These calculated values have been blurred a little, so none is exact.

With approximate r²SCAN, the migration energy (Em) parallel to [0 0 1] for Cl migration by the vacancy mechanism in GeO2 (P3121, α-quartz, on O's site, paired with a vacancy of O, charge +3) (remark: The guest and the vacancy have formal charges of one sign, so they may repel, and be kept together only by the definition) is about 2.78 eV.
Based on approximate HSE, the 3D migration energy barrier Em for migration of the Cu_Ca–V_Ca pair in fluorite-type calcium fluoride (charge state -2, unpaired electrons: 1) is estimated at about 1.8 eV.
At the approximate r²SCAN level, the 3D migration energy barrier Em for As hopping between interstitial positions in zinc-blende boron nitride (charge state -1) is about 6.46 eV.
For Sb hopping between interstitial positions in tetragonal tin monoxide (charge state +1), the ΔEm for migration in the (0 0 1) plane expected from approximate r²SCAN is 0.9 eV.
Turning to H hopping between interstitial positions in polar orthorhombic hafnium oxide (charge state +1), the approximate HSE migration energy (Em) parallel to [0 0 1] amounts to 0.21 eV.
As for C hopping between interstitial positions in zinc-blende ZnSe (charge state +2), the 3D migration energy barrier Em with approximate r²SCAN comes out at about 0.5 eV.
At the approximate r²SCAN level, the 3D migration energy barrier Em for migration of the Al_Ag–V_Ag pair in fcc silver is about 0.46 eV.
Applied to Cu hopping between interstitial positions in tetragonal strontium titanate (charge state +2, unpaired electrons: 1), approximate HSE gives the 3D migration energy barrier Em as about 2.3 eV.
Applied to N hopping between interstitial positions in cuprite cuprous oxide (charge state -1) (remark: At the lowest form the closed shell isn't the lowest electronic state; In HSE06 the form with 2 unpaired electrons is 0.26 eV lower, and its own barrier is 1.32 eV), approximate HSE gives the 3D migration energy barrier Em as about 1.68 eV.
The ΔEm for migration in the (0 1 0) plane that approximate HSE assigns to Sb hopping between interstitial positions in orthorhombic yttrium fluoride (charge state -1) (remark: The r2SCAN search in 64 sites also met a path whose top is at only about 0.5 eV; The lowest form's or the saddle's largest moves, in the smaller cell and then in HSE06, add up to over 0.8 Å, so HSE06's value is less sure) is about 0.5 eV.
According to approximate r²SCAN, the 3D migration energy barrier Em for Zn hopping between interstitial positions in rock-salt magnesium oxide (charge state +2) equals about 0.93 eV.
